Ga2Pt2Ba2B in C2/m, monoclinic
functional: ML-DFT (r2SCAN)
longitudinal acoustic velocity: 3.12 km s⁻¹

Co2GeSe4 in Fd-3m, cubic
functional: ML-DFT (r2SCAN)
longitudinal acoustic velocity: 4.36 km s⁻¹

Ta4Ti5MnIn in I212121
functional: ML-DFT (r2SCAN)
imaginary part of the interband dielectric function at 2 eV: 23.9

Ti2AgCoSr in P4/nmm, tetragonal
functional: ML-DFT (r2SCAN)
volume-normalised absorption cross-section of a small spherical particle in water over 400–700 nm: 16.9 μm²/μm³

C6H12N6O10Cd in P-1, triclinic
functional: ML-r2SCAN+rVV10
maximum phonon gap width Δω_max: 1363 cm⁻¹

Nb3Mg4O10 in I4/mmm, tetragonal
functional: ML-DFT (r2SCAN)
volume-normalised absorption cross-section of a small spherical particle in water over 700–1350 nm: 24.2 μm²/μm³

perovskite CaSnO3(010)/zinc-blende ZnTe(110) stack
functional: ML-r2SCAN+rVV10
shortest nearest-neighbor distance across the interface: 1.98 Å

Ti3Rh5/diamond(100)
functional: ML-r2SCAN with HSE06 band edges
remark: this method failed a lab check
ΦBp: 1.19 eV

Al4ThC4 in I4/m, tetragonal
functional: ML-r2SCANh
estimated minimum vertical gap between the valence and conduction bands: 1.08 eV

VAg2Hg2F8 in P-4m2
functional: ML-r2SCAN+rVV10
color coordinate L*: 39.4

Ni4B in Ccce, orthorhombic
functional: ML-DFT (r2SCAN)
imaginary part of the interband dielectric function at 5 eV: 6.71

Zn4CrCo in P6/mmm, hexagonal
functional: ML-DFT (r2SCAN)
imaginary dielectric function ε2(633 nm): 23.1

VTi2Ca in P4/mmm, tetragonal
functional: ML-DFT (r2SCAN)
opaque-surface solar absorptance α_sol: 45.5 %

Sc2Pt4Sb3 in I-4m2
functional: ML-DFT (r2SCAN)
imaginary part of the interband dielectric function at 0.75 eV: 24.0

LaSn3 on AlAs(110)
functional: ML-r2SCAN with HSE06 band edges
remark: this method failed a lab check
ΦBp: 1.10 eV

LaCoInTe3 in P21
functional: ML-r2SCAN+rVV10
estimated band-gap deformation potential dE_g/d ln V: 2.68 eV